Task: estimate the ML-r2SCAN+rVV10 with HSE06 band edges result for the Ru (10-11)–GeS monolayer interface (remark: this method failed a lab check).
Answer: Φ<sub>Bn</sub> 0.79 eV

Q: What does ML-r2SCAN+rVV10 with HSE06 band edges give for the Pt (111)–HfSe<sub>2</sub> monolayer interface (remark: this method failed a lab check)?
A: The Φ<sub>Bn</sub> is 0.49 eV.

Task: estimate the ML-r2SCAN+rVV10 with HSE06 band edges result for the PdTe<sub>2</sub>–BiOBr monolayer interface (remark: this method failed a lab check).
Answer: Φ<sub>Bn</sub> -0.07 eV

Task: estimate the ML-r2SCAN+rVV10 with HSE06 band edges result for the Sn (101)–BiOI monolayer interface (remark: this method failed a lab check).
Answer: Φ<sub>Bn</sub> -0.37 eV

Task: estimate the ML-r2SCAN+rVV10 with HSE06 band edges result for the Re (0001)–TiS<sub>3</sub> monolayer interface (remark: this method failed a lab check).
Answer: Φ<sub>Bn</sub> 0.02 eV

Task: estimate the ML-r2SCAN+rVV10 with HSE06 band edges result for the IrO<sub>2</sub> (110)–α-In<sub>2</sub>Se<sub>3</sub> monolayer (octahedral In down) interface (remark: this method failed a lab check).
Answer: Φ<sub>Bn</sub> 0.13 eV

Task: estimate the ML-r2SCAN+rVV10 with HSE06 band edges result for the NbC (100)–SnS<sub>2</sub> monolayer interface (remark: this method failed a lab check).
Answer: Φ<sub>Bn</sub> 0.14 eV

Q: What does ML-r2SCAN+rVV10 with HSE06 band edges give for the Pd (110)–MoSi<sub>2</sub>N<sub>4</sub> monolayer interface (remark: this method failed a lab check)?
A: The Φ<sub>Bn</sub> is 0.45 eV.

Q: What does ML-r2SCAN+rVV10 with HSE06 band edges give for the HfTe<sub>2</sub>–WSSe monolayer (S side down) interface (remark: this method failed a lab check)?
A: The Φ<sub>Bn</sub> is 0.84 eV.

Q: What does ML-r2SCAN+rVV10 with HSE06 band edges give for the Cu (110)–Bi<sub>2</sub>Se<sub>3</sub> monolayer interface (remark: this method failed a lab check)?
A: The Φ<sub>Bn</sub> is -0.81 eV.

Q: What does ML-r2SCAN+rVV10 with HSE06 band edges give for the Tl (10-10)–PdS<sub>2</sub> monolayer interface (remark: this method failed a lab check)?
A: The Φ<sub>Bn</sub> is 0.43 eV.

Task: estimate the ML-r2SCAN+rVV10 with HSE06 band edges result for the Zn (0001)–MoTe<sub>2</sub> monolayer interface (remark: this method failed a lab check).
Answer: Φ<sub>Bn</sub> 0.49 eV

Q: What does ML-r2SCAN+rVV10 with HSE06 band edges give for monolayer PtTe2 on PtTe (remark: this method failed a lab check)?
A: The Φ<sub>Bn</sub> is 0.79 eV.

Q: What does ML-r2SCAN+rVV10 with HSE06 band edges give for the Co (0001)–ZrS<sub>3</sub> monolayer interface (remark: this method failed a lab check)?
A: The Φ<sub>Bn</sub> is 0.16 eV.

Q: What does ML-r2SCAN+rVV10 with HSE06 band edges give for the Pt (111)–MoSi<sub>2</sub>N<sub>4</sub> monolayer interface (remark: this method failed a lab check)?
A: The Φ<sub>Bn</sub> is 1.39 eV.

Task: estimate the ML-r2SCAN+rVV10 with HSE06 band edges result for the Pd (100)–Bi<sub>2</sub>Se<sub>3</sub> monolayer interface (remark: this method failed a lab check).
Answer: Φ<sub>Bn</sub> -0.47 eV

Task: estimate the ML-r2SCAN+rVV10 with HSE06 band edges result for monolayer SnO on NiSi2(111) (remark: this method failed a lab check).
Answer: Φ<sub>Bn</sub> 1.65 eV

Q: What does ML-r2SCAN+rVV10 with HSE06 band edges give for the ZrN (100)–Bi<sub>2</sub>Se<sub>3</sub> monolayer interface (remark: this method failed a lab check)?
A: The Φ<sub>Bn</sub> is -0.89 eV.

Task: estimate the ML-r2SCAN+rVV10 with HSE06 band edges result for the 1T-TaSe<sub>2</sub>–SnS<sub>2</sub> monolayer interface (remark: this method failed a lab check).
Answer: Φ<sub>Bn</sub> 0.28 eV

Task: estimate the ML-r2SCAN+rVV10 with HSE06 band edges result for the Ir (111)–Bi<sub>2</sub>Se<sub>3</sub> monolayer interface (remark: this method failed a lab check).
Answer: Φ<sub>Bn</sub> -0.64 eV

Q: What does ML-r2SCAN+rVV10 with HSE06 band edges give for the Mg (10-10)–MoSSe monolayer (Se side down) interface (remark: this method failed a lab check)?
A: The Φ<sub>Bn</sub> is 0.55 eV.

Task: estimate the ML-r2SCAN+rVV10 with HSE06 band edges result for monolayer Bi2Se3 on Ir(100) (remark: this method failed a lab check).
Answer: Φ<sub>Bn</sub> -0.50 eV

Task: estimate the ML-r2SCAN+rVV10 with HSE06 band edges result for the Sn (101)–α-In<sub>2</sub>Se<sub>3</sub> monolayer (octahedral In down) interface (remark: this method failed a lab check).
Answer: Φ<sub>Bn</sub> -0.46 eV

Q: What does ML-r2SCAN+rVV10 with HSE06 band edges give for monolayer phosphorene on TiN(110) (remark: this method failed a lab check)?
A: The Φ<sub>Bn</sub> is 0.42 eV.